# Neural-network predictions (not first-principles results)

[an ML model of a learned potential] Ge13Te43Se44 glass: density = 4.81 g/cm³
[ML-r2SCAN+rVV10] cubic Ga2Sn3Te5Se (space group F-43m, no. 216), temperature: 300: mean lattice thermal conductivity with one isotope of each element at 300 K by the Boltzmann equation in r2SCAN = 0.90 W/(m K)
[ML-HSE06] C12H7N3OSe (space group Cc): predicted band gap = 2.68 eV
[ML-r2SCAN with hybrid band edges] a-Ga0.9Lu0.1O1.05 on 4H-SiC (remark: a learned potential made the glass; this method failed a lab check): electron barrier = -1.10 eV
[ML-r2SCAN+rVV10 with HSE06 band edges] 1L-SnS supported on NbN(100) (remark: this method failed a lab check): electron barrier = 0.53 eV
[ML-r2SCAN+rVV10] Ru(0001)/TiAl-terminated Ti3AlC(111) stack (remark: this method failed a lab check): work of separation = 5.75 J/m²
[ML-r²SCAN] orthorhombic SiNBr (space group Pca2_1, no. 29): bulk modulus = 28.2 GPa
[ML-RPBE] (310) cubic YIr2 surface (space group Fd-3m, no. 227): work function = 3.78 eV
[ML-r2SCAN+rVV10] monoclinic germanium phosphide (space group C2/m, no. 12) (remark: without LO-TO splitting): top optical phonon = 388 cm-1
[ML-r2SCANh] Li2Zn4O5 (space group I-4): predicted band gap = 2.90 eV
[ML-r²SCAN] tetragonal Y2Hf3Te2 (space group I4/mmm, no. 139): predicted band gap = 0.00 eV
[ML-r²SCAN] La3RuAu2 (space group Cmmm): plasma frequency = 3.93 eV